Rough figures, taken from calculations and perturbed at random

approximate HSE06 predicts that the F_O–V_O complex in corundum (aluminum oxide) has a pairing energy for F_O⁺ + V_O⁻ → (F_O–V_O)⁰ (energy cost of separating the pair) of 1.27 eV. approximate HSE06 gives the C_O–Sc_Hf complex in HfZrO4 (HZO) in Pc, no. 7 (alloy in an ordered configuration) (remark: the host may rearrange around C_O–Sc_Hf(+3); the host may rearrange around C_O(+4)) a pairing energy for C_O⁴⁺ + Sc_Hf⁻ → (C_O–Sc_Hf)³⁺ (energy cost of separating the pair) of 0.83 eV. approximate HSE06 predicts that the W_Hf–V_Hf complex in monoclinic hafnia in P21/c, no. 14 (remark: W_Hf–v_Hf can rearrange into a lower defect; v_Hf(-4) may not be converged) has a pairing energy for W_Hf²⁺ + V_Hf⁴⁻ → (W_Hf–V_Hf)²⁻ (energy cost of separating the pair) of 2.68 eV. approximate HSE06 predicts that the Ca_Zr–Ti_Zr complex in baddeleyite (zirconium dioxide) has a triple acceptor level (3−/2−) above Ev of 3.69 eV. approximate HSE06 predicts that B on C's site next to P on Si's site in 3C-SiC in F-43m has a pairing energy for B_C⁻ + P_Si⁺ → (B_C–P_Si)⁰ (energy cost of separating the pair) of 1.15 eV. approximate HSE06 gives the Ge_Si–O_i complex in alpha-quartz silicon dioxide in P3221, no. 154 a pairing energy for Ge_Si⁰ + O_i⁺ → (Ge_Si–O_i)⁺ (energy cost of separating the pair) of 0.23 eV.